crystal, method, remark, result
CdZnTe2(001) with a ZrNi2Ga overlayer, ML-DFT-r2SCAN, -, areal energy density of the interface 0.32 J m-2
Al(111)/V-terminated cubic perovskite-type SrVO3(001) interface, ML-r²SCAN+rVV10, this method failed a lab check, interfacial cleavage energy 1.79 J m-2